Fm-3m TiN(100) on P42/mnm Bi2MgO6(100); ML-r2SCAN+rVV10; d<sub>min</sub> (film–substrate) 1.8 Å
P-4m2 AlGaAs2(001) [zincblende (100)] on F-43m AlP(100); ML-r2SCAN+rVV10; d<sub>min</sub> (film–substrate) 2.4 Å
CoPt (001) grown on Cu<sub>3</sub>Al (001); ML-r2SCAN+rVV10; d<sub>min</sub> (film–substrate) 2.4 Å
Pmmn Cu3Al(001) on P63/mmc AgAlO2(11-20); ML-r2SCAN+rVV10; d<sub>min</sub> (film–substrate) 1.8 Å